Values estimated by a neural network (not calculations)

CdIn4P4O (P-1) by ML-r²SCAN -> ε(0) 14.3
MnTa6C3S6(40-3) slab (C2/m) by ML-r²SCAN -> E_vac − EF 4.35 eV